Estimates for ideal, clean interfaces

[estimated r2SCAN+rVV10] orthorhombic V2B3(111) on a hexagonal Sm(0001) substrate: W_sep = 3.3 J/m²